Estimates from a network trained on simulations for known or invented materials (not calculations)

GeC in F-43m, Ge_C defect by ML-DD-RSH-CAM (remark: further charges may be stable) → transition level above valence band (+1/0) 0.3 eV
GaSc3O6 in P-3m1, F_O defect by ML-HSE06 (remark: further charges may be stable) → transition level above valence band (+1/0) 5.1 eV
YOF in R-3m, V_O defect by ML-HSE06 (remark: further charges may be stable) → transition level above valence band (+1/0) 4.9 eV
Zn2MgSi2GeAs2P4 in I-4, Si_Zn defect by ML-r2SCAN with HSE06 band edges (remark: further charges may be stable) → transition level above valence band (+1/0) 1.6 eV
SrN2 in I4/mmm, V_N defect by ML-HSE06 (remark: further charges may be stable) → transition level above valence band (+1/0) 1.3 eV
Cd2HgSe3 in Cc, In_Cd defect by ML-r2SCAN+rVV10 with HSE06 band edges (remark: further charges may be stable) → transition level above valence band (+1/0) 0.9 eV
ordered W0.5Mo0.5O3 in Amm2, In_W defect by ML-DD-RSH-CAM (remark: further charges may be stable) → transition level above valence band (+1/0) 1.3 eV
Cs4KVWO4F8 in Pmm2, S on F's site by ML-r2SCAN with HSE06 band edges (remark: further charges may be stable) → transition level above valence band (+1/0) 2.4 eV
Ca3SeS2 in P-3m1, V_S defect by ML-r2SCAN with HSE06 band edges (remark: further charges may be stable) → transition level above valence band (+1/0) 2.5 eV
P4ON6 in Pnnm, Br_O defect by ML-HSE06 (remark: further charges may be stable) → transition level above valence band (+1/0) 2.8 eV
inverse spinel Fe2MgO4 in P4122, Fe_Mg defect by ML-HSE06 (remark: further charges may be stable) → transition level above valence band (+1/0) 2.5 eV
CuAsO4 in C2/m, Mo_As defect by ML-HSE06 (remark: further charges may be stable) → transition level above valence band (+1/0) 1.1 eV
Sn2CdO2BrCl in Cm, O_i defect by ML-HSE06 (remark: further charges may be stable) → transition level above valence band (+1/0) 0.4 eV
In2GeO4F2 in Pnma, Ga_Ge defect by ML-HSE06 (remark: further charges may be stable) → transition level above valence band (+1/0) 0.4 eV
Mo3SBr7 in P3m1, V_S defect by ML-DD-RSH-CAM (remark: further charges may be stable) → transition level above valence band (+1/0) 1.0 eV
Ca2YBiO6 in R3, F on O's site by ML-r2SCAN with HSE06 band edges (remark: further charges may be stable) → transition level above valence band (+1/0) 2.9 eV